1. calcium erbium chromium silicide (Ca3Er5Cr3Si7) (space group Pnma, no. 62): ML-r2SCAN meta-GGA Fermi-surface rms average of vF 1.98 ×10⁵ m/s
2. Nb2Si (space group P3m1, no. 156): ML-r2SCAN meta-GGA Fermi-surface rms average of vF 3.94 ×10⁵ m/s
3. Ca4CdInPt6Si3 (space group P1, no. 1): ML-r2SCAN meta-GGA Fermi-surface rms average of vF 4.74 ×10⁵ m/s
4. manganese iridium germanide (Mn3IrGe3) (space group C2/m, no. 12): ML-r2SCAN meta-GGA Fermi-surface rms average of vF 3.19 ×10⁵ m/s
5. Mg8CuZn4 intermetallic (space group I4/m, no. 87): ML-r2SCAN meta-GGA Fermi-surface rms average of vF 9.6 ×10⁵ m/s
6. In3Ir2Sb2Zr (space group C2, no. 5): ML-r2SCAN meta-GGA Fermi-surface rms average of vF 4.00 ×10⁵ m/s
7. B2Ba4CoGaIrSn (space group P21/m, no. 11): ML-r2SCAN+rVV10 Fermi-surface rms average of vF 3.04 ×10⁵ m/s
8. Sr2YNi2Sb4 (space group C2/m): ML-r2SCAN+rVV10 Fermi-surface rms average of vF 3.94 ×10⁵ m/s
9. cesium copper telluride (Cs2Cu5Te5) (space group P4/mbm, no. 127): ML-r2SCAN+rVV10 Fermi-surface rms average of vF 3.69 ×10⁵ m/s
10. Ba2Zn4InSn3 (space group P-4m2): ML-r2SCAN meta-GGA Fermi-surface rms average of vF 7.40 ×10⁵ m/s
11. La12MgCuBi4 (space group P-62m): ML-r2SCAN+rVV10 Fermi-surface rms average of vF 2.03 ×10⁵ m/s
12. CaGa2Zn4 intermetallic (space group Cmmm, no. 65): ML-r2SCAN meta-GGA Fermi-surface rms average of vF 10.4 ×10⁵ m/s
13. TiAu2Ag (space group Pmmn): ML-r2SCAN meta-GGA Fermi-surface rms average of vF 4.28 ×10⁵ m/s
14. Sr5Zn8Cu4Ni5 (space group Imm2): ML-r2SCAN meta-GGA Fermi-surface rms average of vF 4.56 ×10⁵ m/s
15. Y2Au3Ag2 intermetallic (space group C2/m, no. 12): ML-r2SCAN meta-GGA Fermi-surface rms average of vF 5.74 ×10⁵ m/s
16. Ca3Ga8Ti intermetallic (space group Pmm2, no. 25): ML-r2SCAN meta-GGA Fermi-surface rms average of vF 5.18 ×10⁵ m/s
17. Cs2PtSn3 intermetallic (space group P-62m, no. 189): ML-r2SCAN+rVV10 Fermi-surface rms average of vF 4.92 ×10⁵ m/s
18. BaBi6La12Mn3S4Te9 (space group R-3m, no. 166): ML-r2SCAN+rVV10 Fermi-surface rms average of vF 2.84 ×10⁵ m/s
19. SrSc4Co2 intermetallic (space group P-1, no. 2): ML-r2SCAN meta-GGA Fermi-surface rms average of vF 1.78 ×10⁵ m/s
20. Mg2Co15Al2 intermetallic (space group R-3m, no. 166): ML-r2SCAN meta-GGA Fermi-surface rms average of vF 3.89 ×10⁵ m/s
21. ordered Ba0.5Ca0.5Au2 (space group P6/mmm, no. 191): ML-r2SCAN meta-GGA Fermi-surface rms average of vF 8.4 ×10⁵ m/s
22. Sr8Pd5Al intermetallic (space group C2, no. 5): ML-r2SCAN meta-GGA Fermi-surface rms average of vF 3.20 ×10⁵ m/s
23. CaPdPtAu intermetallic (space group Pmmm, no. 47): ML-r2SCAN meta-GGA Fermi-surface rms average of vF 7.31 ×10⁵ m/s
24. Y5Ga2Si2 (space group Cmce): ML-r2SCAN meta-GGA Fermi-surface rms average of vF 2.38 ×10⁵ m/s
25. Y7Zr5TiNi9 intermetallic (space group I4mm, no. 107): ML-r2SCAN meta-GGA Fermi-surface rms average of vF 2.40 ×10⁵ m/s
26. PrPt2CuAl (space group I-4m2): ML-r2SCAN meta-GGA Fermi-surface rms average of vF 6.56 ×10⁵ m/s
27. CuIrMg4Pt9Sc2 (space group P-6m2, no. 187): ML-r2SCAN meta-GGA Fermi-surface rms average of vF 4.44 ×10⁵ m/s
28. Ba8RhIr2 intermetallic (space group C2/m, no. 12): ML-r2SCAN+rVV10 Fermi-surface rms average of vF 3.19 ×10⁵ m/s
29. barium gallium silicide (Ba5Ga5Si) (space group P-6m2, no. 187): ML-r2SCAN meta-GGA Fermi-surface rms average of vF 4.06 ×10⁵ m/s
30. AlCu5LaSc5Zn2 (space group Pmmm, no. 47): ML-r2SCAN meta-GGA Fermi-surface rms average of vF 3.44 ×10⁵ m/s
31. CaHf2Ir2 intermetallic (space group I4/mmm, no. 139): ML-r2SCAN meta-GGA Fermi-surface rms average of vF 4.25 ×10⁵ m/s
32. lanthanum vanadium gallium germanide (La2VGa2Ge2) (space group Immm, no. 71): ML-r2SCAN meta-GGA Fermi-surface rms average of vF 3.13 ×10⁵ m/s